Estimated by a model fitted to DFT

cubic CsH(100) with a tetragonal In(110) overlayer / ML-estimated r2SCAN+rVV10 (remark: this method failed a lab check: work of separation) / separation work: 0.5 J m-2
Cmc21 BaZnF4(110) on Immm Li2PdO2(001) / ML-estimated r2SCAN+rVV10 / separation work: 1.19 J m-2
Fe(110)/C-terminated Ti3AlC(111) interface / ML-estimated r2SCAN+rVV10 (remark: this method has passed no lab check, and failed one on pairs that react) / ideal work of separation (W_sep): 4.77 J m-2
hexagonal ZnO(0001)A with a cubic V3Si(111) overlayer / ML-estimated r2SCAN+rVV10 (remark: this method failed a lab check: work of separation) / separation work: 3.96 J m-2
hexagonal Re(10-10) with a hexagonal Tm(10-11) overlayer / ML-estimated r2SCAN+rVV10 / separation work: 3.93 J m-2
tetragonal CdSiAs2(110) with an orthorhombic PdSi(111) overlayer / ML-estimated r2SCAN+rVV10 (remark: this method failed a lab check: work of separation) / separation work: 1.49 J m-2
rhombohedral Al2O3(0001) with a cubic ScPt(110) overlayer / ML-estimated r2SCAN+rVV10 (remark: this method failed a lab check: work of separation) / separation work: 1.93 J m-2
R-3m Ti5Al2C3(0001) on P63/mcm Sc5Ge3(0001) / ML-estimated r2SCAN+rVV10 / separation work: 3.41 J m-2
P-3m1 Hf2N2S(01-11) on Cmc21 Y3GaO6(110) / ML-estimated r2SCAN+rVV10 / separation work: 1.15 J m-2
I-4 ZnAl2Se4(100) on Pnnm FeP2(101) / ML-estimated r2SCAN+rVV10 / separation work: 0.7 J m-2
monoclinic Pd7Se2(001) with a rhombohedral PdCoO2(01-12) overlayer / ML-estimated r2SCAN+rVV10 / separation work: 1.54 J m-2
cubic TmTl(110) with an orthorhombic TaNi3(010) overlayer / ML-estimated r2SCAN+rVV10 / separation work: 3.5 J m-2
cubic YN(100) with a hexagonal Ru(10-11) overlayer / ML-estimated r2SCAN+rVV10 (remark: this method failed a lab check: work of separation) / separation work: 2.11 J m-2
P63mc MoN(10-11) on Im-3m Mo(111) / ML-estimated r2SCAN+rVV10 / separation work: 3.91 J m-2
P-6m2 NbN(10-11) on Cmce CoGe2(110) / ML-estimated r2SCAN+rVV10 / separation work: 3.61 J m-2
Pm-3m SmRh(111) on R-3 In6WO12(0001) / ML-estimated r2SCAN+rVV10 (remark: this method failed a lab check: work of separation) / separation work: 2.5 J m-2